Learned estimates of DFT results for materials that may not exist.

We ran ML-r2SCAN on Sr2PtCu3 in Cm and found that its imaginary part of the interband dielectric function at 0.75 eV is 28.
We ran ML-r2SCAN on Pd2IrSe4 in P-1 and found that its V/N is 20 Å^3/atom.